{"compound": "1L MoSe2 contacted by NbC(100)", "method": "ML-r2SCAN+rVV10 with HSE06 band edges", "remark": "this method failed a lab check", "E_c − E_F at the interface [eV]": 0.30}